Values estimated by a neural network for materials that may not exist:

| formula | symmetry | method | bulk modulus K [GPa] |
|---|---|---|---|
| Tm7As3S6 | P-31m | ML-r2SCAN | 66 |
| triclinic Al7MnO24Y8 | P-1, #2 | ML-r2SCAN | 205 |
| tetragonal AsN4Pa3 | P4/mmm, #123 | ML-r2SCAN | 169 |
| monoclinic MnS2Se2TaV | Cc, #9 | ML-r2SCAN+rVV10 | 72 |
| cubic H10Mg2Ni7Th | I4132, #214 | ML-r2SCAN | 135 |
| monoclinic GaInS4Zn | P21/m, #11 | ML-r2SCAN+rVV10 | 47.3 |
| tetragonal As3La4Mo2N7Sr5 | I4/mmm, #139 | ML-r2SCAN | 79 |
| tetragonal PbRh6Te2 | I4mm, #107 | ML-r2SCAN | 145 |
| tetragonal DyNdTe2 | I-4, #82 | ML-r2SCAN+rVV10 | 67 |
| monoclinic LiO4RbW | Cc, #9 | ML-r2SCAN+rVV10 | 26.6 |
| monoclinic Ag5Cl12In2 | C2/m, #12 | ML-r2SCAN | 23.0 |
| triclinic Ag2AsRb4Sb | P1, #1 | ML-r2SCAN+rVV10 | 18.1 |